Surrogate-model predictions

According to ML-predicted r2SCAN+rVV10, CoAl(100) grown on B13C2(0001) has a work of interfacial separation of 5.15 J/m².
At the ML-predicted r2SCAN+rVV10 level, Pt2Ge(11-21) grown on CuTe(001) shows a work of interfacial separation of 0.84 J/m².
According to ML-predicted r2SCAN+rVV10, MgPd(100) grown on PtCoO2(11-20) has a work of interfacial separation of 2.86 J/m².
At the ML-predicted r2SCAN+rVV10 level, Fm-3m Pt(111) on P63/mmc MoTe2(0001) (remark: this method failed a lab check: work of separation) shows a work of interfacial separation of 1.25 J/m².
At the ML-predicted r2SCAN+rVV10 level, P63/mmc Co(10-10) on Pm-3m ScAl3(110) shows a work of interfacial separation of 3.98 J/m².
According to ML-predicted r2SCAN+rVV10, PtP2(100) grown on cubic PbTiO3(110) has a work of interfacial separation of 1.39 J/m².
At the ML-predicted r2SCAN+rVV10 level, MgAu(110) grown on NbP(101) shows a work of interfacial separation of 2.08 J/m².
At the ML-predicted r2SCAN+rVV10 level, R3m RbIO3(11-20) on I41/amd ZrSiO4(100) shows a work of interfacial separation of 0.76 J/m².
At the ML-predicted r2SCAN+rVV10 level, VIr3(110) grown on ScPtSb(100) (remark: this method failed a lab check: work of separation) shows a work of interfacial separation of 3.33 J/m².
At the ML-predicted r2SCAN+rVV10 level, Cu(100) grown on Ta(100) shows a work of interfacial separation of 3.8 J/m².
At the ML-predicted r2SCAN+rVV10 level, Im-3m Li(111) on P-6m2 MoP(10-10) shows a work of interfacial separation of 2.47 J/m².
At the ML-predicted r2SCAN+rVV10 level, Ir3Ge7(110) grown on Cr2AlC(0001) shows a work of interfacial separation of 4 J/m².
According to ML-predicted r2SCAN+rVV10, NbRu(111) grown on ScSi(111) has a work of interfacial separation of 3.46 J/m².
According to ML-predicted r2SCAN+rVV10, hexagonal La(0001) grown on Tm(0001) has a work of interfacial separation of 2.1 J/m².
At the ML-predicted r2SCAN+rVV10 level, VN(100) grown on cubic TaN(100) shows a work of interfacial separation of 1.91 J/m².
According to ML-predicted r2SCAN+rVV10, P-3m1 Ag2F(10-10) on Fdd2 Sr3P4(100) (remark: this method failed a lab check: work of separation) has a work of interfacial separation of 2.08 J/m².